A fitted model's guesses for possibly hypothetical materials.

Calculations on Li₂PdSi (lithium palladium silicide) (R-3m) with ML-r²SCAN yield a Poisson's ratio (μ) of 0.26.

With ML-r²SCAN+rVV10 shifted to the HSE06 gap, we obtain for KNaSnS₃ (potassium sodium tin sulfide) (P-1) a direct absorption coefficient at 589 nm of 0 per μm.